Approximate values from a learned model for possibly hypothetical materials

Crystal	Functional	Electron barrier height [eV]
Ru(0001) on La-ended La$_{2}$SiO$_{5}$(010)	ML-r2SCAN+rVV10 with HSE06 band edges	2.50
Co(0001) on HfSiO4(100) (zircon structure)	ML-r2SCAN+rVV10 with HSE06 band edges	2.77
TiAl(101) on Y2SiO5(−111) (X2 oxyorthosilicate structure)	ML-r2SCAN+rVV10 with HSE06 band edges	2.18
Cd(0001) on LiF(001)	ML-r2SCAN+rVV10 with HSE06 band edges	5.93
Ir(111) on MgWO$_{4}$(010)	ML-r2SCAN+rVV10 with HSE06 band edges	1.15
Pb(001) on rutile-structured SiO$_{2}$(110)	ML-r2SCAN+rVV10 with HSE06 band edges	2.83
Sr(111) on SrF2(111) (fluorite structure)	ML-r2SCAN+rVV10 with HSE06 band edges	1.27
V(110) on InTaO$_{4}$(010)	ML-r2SCAN+rVV10 with HSE06 band edges	1.08